Estimated by a model fitted to DFT

Crystal	Functional	Work of separation per unit area [J/m^2]
cubic Fe(110)/hexagonal Pt2B(10-10) stack	ML-estimated r2SCAN+rVV10	4.41